KTaO3/BiAlO3 on Na0.5Ag0.5SbO3(001) / an ML model of a dielectric-dependent hybrid+SOC (remark: this method failed a lab check) / electron barrier from the first layer into the second -0.24 eV
C$_{4}$Ca$_{4}$NNi$_{3}$ [C2/m] / ML-r2SCAN meta-GGA / shear modulus 36.8 GPa
Ga$_{2}$MoTi$_{3}$ [P-3m1], paired Mo-on-Ga and Ga-on-Mo antisites, charge: 0 / ML-r2SCAN meta-GGA / energy to exchange two nearby atoms 1.29 eV
InO$_{2}$Tl [P-42$_{1}$m], 300 K / ML-r²SCAN+U / isotopically pure lattice thermal conductivity 1.85 W/(m K)
stack with a mixed oxide of boron (75%) and holmium (25%) between amorphous SiO$_{2}$ and amorphous HfO$_{2}$ / ML-r2SCAN meta-GGA (remark: a learned potential made the glass; this method failed a lab check; the HfO2 is largely crystalline) / threshold shift -0.215 V
a-Ni$_{37}$Au$_{30}$B$_{27}$P$_{6}$ / ML-r2SCAN meta-GGA (remark: a learned potential made the glass) / formation energy -0.04 eV/atom
melt-quenched amorphous As$_{39}$Ga$_{7}$Al$_{8}$S$_{46}$ / an ML model of a learned potential / density 3.35 g/cm³
tetraphosphorus decasulfide (P$_{4}$S$_{10}$) [P-1] / ML-optB86b-vdW / formation energy -0.19 eV/atom
crystalline Mo$_{3}$Mg/a-ZrO$_{2}$ / ML-r2SCAN meta-GGA (remark: a learned potential made the glass; this method failed a lab check) / effective work function 3.75 eV
ordered Ga$_{0.875}$Al$_{0.125}$BF$_{4}$ [I-42m] / ML-HSE06 hybrid DFT / predicted band gap 4.20 eV
palladium (Pd), Mn at infinite dilution / ML-r2SCAN meta-GGA / heat of solution from its element -1.64 eV
Ba0.5Sr0.5TiO3/Ba0.5Ca0.5TiO3 on BaSn0.5Ti0.5O3(001) / an ML model of a dielectric-dependent hybrid+SOC (remark: this method failed a lab check) / hole barrier from the first layer into the second 0.08 eV
Fe$_{5}$Ga$_{2}$Mo$_{3}$O$_{15}$ [Pbcn] / ML-r²SCAN+U / formation energy -1.85 eV/atom
amorphous Si47Sb14Se39 / an ML model of a learned potential / density 3.76 g/cm³
CoLi$_{2}$S$_{3}$SnTe [Cm], neutral vacancy on the Li sublattice, under lithium-rich conditions / ML-r²SCAN+rVV10 / formation energy 2.87 eV
Ga$_{2}$Nb$_{4}$Pd$_{6}$Zn$_{3}$ [Fm-3m] / ML-DFT (PBEsol) / resistivity at 300 K 82 μΩ cm